Mn3S4Sb (space group No. 215); ML-DFT-r2SCAN; 400–700 nm absorption cross section per volume of a sphere in water in the small-particle limit 9.00 μm²/μm³
Lu2Sb3Sn (space group No. 115); ML-DFT-r2SCAN; 400–700 nm absorption cross section per volume of a sphere in water in the small-particle limit 14.0 μm²/μm³
IrZn5 (space group Cmmm); ML-DFT-r2SCAN; 400–700 nm absorption cross section per volume of a sphere in water in the small-particle limit 16.7 μm²/μm³
Mn3Pd4Pt (space group No. 65); ML-DFT-r2SCAN; 400–700 nm absorption cross section per volume of a sphere in water in the small-particle limit 11.8 μm²/μm³
AgAl2InSc4 (space group No. 166); ML-DFT-r2SCAN; 400–700 nm absorption cross section per volume of a sphere in water in the small-particle limit 16.5 μm²/μm³
AgAu3Cu3Sc (space group No. 160); ML-DFT-r2SCAN; 400–700 nm absorption cross section per volume of a sphere in water in the small-particle limit 19.9 μm²/μm³
Ag2O4Ti (space group No. 12); ML-DFT-r2SCAN; 400–700 nm absorption cross section per volume of a sphere in water in the small-particle limit 18.9 μm²/μm³
Ba5Dy8K15O6 (space group No. 8); ML-r²SCAN+rVV10; 400–700 nm absorption cross section per volume of a sphere in water in the small-particle limit 50.6 μm²/μm³
Al14CeGe3Ru15 (space group No. 131); ML-DFT-r2SCAN; 400–700 nm absorption cross section per volume of a sphere in water in the small-particle limit 13.0 μm²/μm³
Sr3Ni4Zn4 (space group I-43m); ML-DFT-r2SCAN; 400–700 nm absorption cross section per volume of a sphere in water in the small-particle limit 25.2 μm²/μm³
Ag6Mg7 (space group No. 166); ML-DFT-r2SCAN; 400–700 nm absorption cross section per volume of a sphere in water in the small-particle limit 12.3 μm²/μm³
V6Zr2SeS3 (space group C2/m); ML-DFT-r2SCAN; 400–700 nm absorption cross section per volume of a sphere in water in the small-particle limit 13.4 μm²/μm³
Mg4Ga2Bi (space group I-4m2); ML-DFT-r2SCAN; 400–700 nm absorption cross section per volume of a sphere in water in the small-particle limit 10.3 μm²/μm³
Y4Pt3Ag (space group R-3m); ML-DFT-r2SCAN; 400–700 nm absorption cross section per volume of a sphere in water in the small-particle limit 30.5 μm²/μm³
AlRuY (space group No. 7); ML-DFT-r2SCAN; 400–700 nm absorption cross section per volume of a sphere in water in the small-particle limit 14.1 μm²/μm³
Al3Nb2Ti2 (space group No. 191); ML-DFT-r2SCAN; 400–700 nm absorption cross section per volume of a sphere in water in the small-particle limit 14.8 μm²/μm³
GeO2SeY4 (space group No. 10); ML-DFT-r2SCAN; 400–700 nm absorption cross section per volume of a sphere in water in the small-particle limit 18.9 μm²/μm³
IrMgSr3Zn3 (space group No. 38); ML-DFT-r2SCAN; 400–700 nm absorption cross section per volume of a sphere in water in the small-particle limit 27.6 μm²/μm³
Ir2ScO6 (space group P-31m); ML-DFT-r2SCAN; 400–700 nm absorption cross section per volume of a sphere in water in the small-particle limit 7.47 μm²/μm³
Ir2PdV3 (space group No. 123); ML-DFT-r2SCAN; 400–700 nm absorption cross section per volume of a sphere in water in the small-particle limit 8.71 μm²/μm³
CuMg2Ni2 (space group No. 71); ML-DFT-r2SCAN; 400–700 nm absorption cross section per volume of a sphere in water in the small-particle limit 17.4 μm²/μm³
Ge2In2La (space group No. 129); ML-DFT-r2SCAN; 400–700 nm absorption cross section per volume of a sphere in water in the small-particle limit 11.6 μm²/μm³
ordered Zr0.5Hf0.5Nb2 (space group No. 10); ML-DFT-r2SCAN; 400–700 nm absorption cross section per volume of a sphere in water in the small-particle limit 14.8 μm²/μm³
Fe2PdV8 (space group No. 12); ML-DFT-r2SCAN; 400–700 nm absorption cross section per volume of a sphere in water in the small-particle limit 10.2 μm²/μm³
Mn3NPb (space group No. 221); ML-DFT-r2SCAN; 400–700 nm absorption cross section per volume of a sphere in water in the small-particle limit 15.3 μm²/μm³
Al2Ge2La (space group No. 164); ML-DFT-r2SCAN; 400–700 nm absorption cross section per volume of a sphere in water in the small-particle limit 10.8 μm²/μm³
Al2CaLa (space group No. 11); ML-DFT-r2SCAN; 400–700 nm absorption cross section per volume of a sphere in water in the small-particle limit 20.2 μm²/μm³
HfMgPtZr (space group No. 216); ML-DFT-r2SCAN; 400–700 nm absorption cross section per volume of a sphere in water in the small-particle limit 15.4 μm²/μm³
CaHfRh6 (space group Amm2); ML-DFT-r2SCAN; 400–700 nm absorption cross section per volume of a sphere in water in the small-particle limit 13.3 μm²/μm³
SmPPd3Au6 (space group C2/m); ML-DFT-r2SCAN; 400–700 nm absorption cross section per volume of a sphere in water in the small-particle limit 17.9 μm²/μm³
CoGaInRh (space group No. 216); ML-DFT-r2SCAN; 400–700 nm absorption cross section per volume of a sphere in water in the small-particle limit 19.8 μm²/μm³
MgTe3Zr2 (space group No. 166); ML-DFT-r2SCAN; 400–700 nm absorption cross section per volume of a sphere in water in the small-particle limit 15.2 μm²/μm³